amorphous TaMgSiOx (Ta:Mg:Si = 70:26:4) was studied in ML-DFT (r2SCAN) (remark: a learned potential made the glass), where its εs equals 16.0. amorphous Ti52Si39Ge9 oxide was studied in ML-DFT (r2SCAN) (remark: a learned potential made the glass), where its εs equals 10.4. amorphous BSiSrOx (B:Si:Sr = 44:38:18) was studied in ML-DFT (r2SCAN) (remark: a learned potential made the glass), where its εs equals 5.67. amorphous Ta76Ti17Al7 oxide was studied in ML-DFT (r2SCAN) (remark: a learned potential made the glass), where its εs equals 18.9.